# Properties predicted by machine learning for known or invented materials (not first-principles results)

* HgCdO2 (R-3m), interstitial H: ML-hybrid DFT (HSE06) (remark: further charges may be stable) ε(+1/0) − Ev 1.83 eV